Surrogate-model predictions (not simulated directly)

compound & space group & method & reflectance (dip in reflectance) [%] \\
\hline
YZr$_2$Co$_{17}$GePt & P4/mbm & ML-r2SCAN meta-GGA & 54 \\
Ba$_3$SrSi$_2$Ge$_4$ & I4$_1$22 & ML-r2SCAN meta-GGA & 38 \\
Mg3AlVZn3Ni8 & P-1 & ML-r2SCAN meta-GGA & 50 \\
KMn$_7$Zn$_{13}$Ru$_6$ & Fm$\bar{3}$c & ML-r2SCAN meta-GGA & 50 \\
Pd$_2$NbSn & P3m1 & ML-r2SCAN meta-GGA & 48 \\
HfCrZn$_{11}$ & P$\bar{6}$m2 & ML-r2SCAN meta-GGA & 56 \\
MgNbB$_4$ & P6/mmm & ML-r2SCAN meta-GGA & 39 \\
Cu$_2$SiNi$_5$IrRh$_3$ & Pnma & ML-r2SCAN meta-GGA & 61 \\
Co$_2$AuC & R$\bar{3}$m & ML-r2SCAN meta-GGA & 46 \\
Y6Ag5Tl & Cmmm & ML-r2SCAN meta-GGA & 36 \\
La$_2$Y$_3$Sc & C2/c & ML-r2SCAN meta-GGA & 58 \\
AuSn$_3$Te$_4$ & R3m & ML-r2SCAN+rVV10 & 57 \\